Machine-learning estimates, not calculations

Calculations on a film of Ti (0001) (P63/mmc) on BaNbO3 (100) (Pm-3m) with ML-r2SCAN+rVV10 yield a work of separation (WoS) of 3.34 J/m^2.

Calculations on a film of Mo3Te4 (10-11) (R-3) on Mo (100) (Im-3m) with ML-r2SCAN+rVV10 yield a work of separation (WoS) of 2.76 J/m^2.

With ML-r2SCAN+rVV10, we obtain for a film of HfB12 (110) (Fm-3m) on Fe2B (001) (I4/mcm) a work of separation (WoS) of 4.75 J/m^2.

With ML-r2SCAN+rVV10, we obtain for a film of CuAl2 (211) (I4/mcm) on LaN (100) (Fm-3m) (remark: this method failed a lab check: work of separation) a work of separation (WoS) of 1.93 J/m^2.

With ML-r2SCAN+rVV10, we obtain for Au (001) bonded to ThO2 (110) (remark: this method failed a lab check: a work of adhesion's change between two substrates) an interfacial cleavage energy of 1 J/m^2.

With ML-r2SCAN+rVV10, we obtain for R-3m KErS2(0001) on F-43m AlAs(110) a work of separation (WoS) of 0.22 J/m^2.

With ML-r2SCAN+rVV10, we obtain for a film of InTe (110) (Fm-3m) on ZrW2 (110) (Fd-3m) a work of separation (WoS) of 2.81 J/m^2.

With ML-r2SCAN+rVV10, we obtain for a film of Ni3Si (110) (Pm-3m) on YNi2 (110) (Fd-3m) a work of separation (WoS) of 4.9 J/m^2.

Calculations on I4/mmm HfH2(101) on I4/mmm NbGa3(001) with ML-r2SCAN+rVV10 yield a work of separation (WoS) of 2.61 J/m^2.

With ML-r2SCAN+rVV10, we obtain for a film of Ag (100) (Fm-3m) on LiF (100) (Fm-3m) (remark: this method failed a lab check: work of separation) a work of separation (WoS) of 0.45 J/m^2.

Calculations on a film of SrTiN2 (001) (P4/nmm) on MgGeAs2 (001) (I-42d) with ML-r2SCAN+rVV10 yield a work of separation (WoS) of 0.69 J/m^2.

With ML-r2SCAN+rVV10, we obtain for a film of LuMg (100) (Pm-3m) on Ti2AlC (0001) (P63/mmc) a work of separation (WoS) of 2.89 J/m^2.